# Output of a DFT surrogate for materials that may not exist (not calculations)

When Tl$_{13}$GeRhS$_{13}$ (No. 128) is calculated with ML-DFT-r2SCAN, the effective mass of holes is 0.72 m₀.
When C11H8AuCl2N (Cc) is calculated with ML-r²SCAN+rVV10, the effective mass of holes is 6.7 m₀.
We ran ML-r²SCAN+U+rVV10 on the rubidium cadmium bromide Rb$_4$CdBr$_7$ (No. 12) and found that its effective mass of holes is 6.0 m₀.
We ran ML-r²SCAN+U on FeVPuGd$_6$CaO$_{16}$ (No. 76) and found that its effective mass of holes is 13.6 m₀.
We ran ML-r²SCAN+rVV10 on FrInSe2 (Pnnm) and found that its effective mass of holes is 1.35 m₀.
We ran ML-r²SCAN+rVV10 on BaMg2As2 (P21) and found that its effective mass of holes is 0.72 m₀.
We ran ML-DFT-r2SCAN on the sodium calcium niobium nitride Na$_3$Ca$_2$NbN$_4$ (No. 166) and found that its effective mass of holes is 3.00 m₀.
When Na$_6$LiMgP$_3$IrO$_{15}$ (No. 12) is calculated with ML-DFT-r2SCAN, the effective mass of holes is 9.5 m₀.
We ran ML-DFT-r2SCAN on NiCoCr4S8 (F-43m) and found that its effective mass of holes is 1.71 m₀.
We ran ML-DFT-r2SCAN on the potassium nickel hydride K$_2$NiH$_4$ (No. 139) and found that its effective mass of holes is 16.5 m₀.
When RuInNiLaO$_6$ (No. 14) is calculated with ML-r²SCAN+U, the effective mass of holes is 4.6 m₀.
When BiLiTeSe (No. 160) is calculated with ML-r²SCAN+rVV10, the effective mass of holes is 0.71 m₀.
We ran ML-r²SCAN+rVV10 on the potassium barium phosphide KBaP (No. 187) and found that its effective mass of holes is 0.64 m₀.
When Ta$_2$SiTe$_2$Pd$_3$S$_8$ (No. 8) is calculated with ML-DFT-r2SCAN, the effective mass of holes is 1.66 m₀.
When La4N2Se2O (C2/m) is calculated with ML-DFT-r2SCAN, the effective mass of holes is 1.27 m₀.
We ran ML-r²SCAN+U on Fe2AlO2(TlO3) (P-1) and found that its effective mass of holes is 6.6 m₀.
We ran ML-DFT-r2SCAN on the potassium silver fluoride K$_4$AgF$_5$ (No. 87) and found that its effective mass of holes is 7.0 m₀.
When trigonal AcH6NaRu (No. 156) is calculated with ML-DFT-r2SCAN, the effective mass of holes is 10.4 m₀.
When Tl$_6$Li$_{10}$K$_4$Ge$_5$S$_{20}$ (No. 21) is calculated with ML-DFT-r2SCAN, the effective mass of holes is 1.31 m₀.
We ran ML-DFT-r2SCAN on Ga$_2$GdO$_4$I (No. 123) and found that its effective mass of holes is 0.90 m₀.
When Ca$_2$Ba$_4$Sb$_3$P (No. 43) is calculated with ML-r²SCAN+rVV10, the effective mass of holes is 1.20 m₀.
We ran ML-r²SCAN+U on the lithium nickel aluminum oxide LiNi$_2$AlO$_6$ (No. 12) and found that its effective mass of holes is 3.13 m₀.
When the chromium tin molybdenum fluoride Cr$_8$SnMo$_7$F$_{48}$ (No. 148) is calculated with ML-r²SCAN+U, the effective mass of holes is 17.4 m₀.
When NpCl$_5$ (neptunium pentachloride) (No. 15) is calculated with ML-r²SCAN+rVV10, the effective mass of holes is 14.4 m₀.
When the strontium scandium neptunium oxide Sr$_2$ScNpO$_6$ (No. 82) is calculated with ML-r²SCAN+U, the effective mass of holes is 9.3 m₀.
When the chromium zirconium oxide CrZrO$_3$ (No. 5) is calculated with ML-DFT-r2SCAN, the effective mass of holes is 8.2 m₀.
When C$_{15}$H$_{15}$ClN$_2$O$_3$ (No. 82) is calculated with ML-r²SCAN+rVV10, the effective mass of holes is 12.3 m₀.
When the sodium calcium neptunium chloride Na$_3$Ca$_3$NpCl$_{12}$ (No. 4) is calculated with ML-r²SCAN+rVV10, the effective mass of holes is 48 m₀.
We ran ML-DFT-r2SCAN on TiSCrO$_6$ (No. 163) and found that its effective mass of holes is 4.2 m₀.
When monoclinic AlMnO6Te (No. 15) is calculated with ML-r²SCAN+U, the effective mass of holes is 2.11 m₀.
We ran ML-r²SCAN+rVV10 on LaSeBr (No. 62) and found that its effective mass of holes is 0.88 m₀.
When ZnPb$_2$Si$_2$O$_7$ (No. 136) is calculated with ML-DFT-r2SCAN, the effective mass of holes is 2.40 m₀.